Estimates, from a fitted model

For each compound: ML-estimated shear modulus [GPa]; ML-estimated average volume per atom [Å³]
AlPd2C | 58, 12.50
Ga0.1Al0.9 | 31, 16.87
orthorhombic Ge2Sb2O (Cmc21, orthorhombic) | 16, 24.6
TaTeV | 37, 19.69
LaSm3O6 | 57, 15.61
MoCrNb | 71, 15.49
Ag2Ca3Tl2I10 | 8.0, 38.0
tetragonal GaAsSe4 (P42/mnm, tetragonal) | 13, 26.9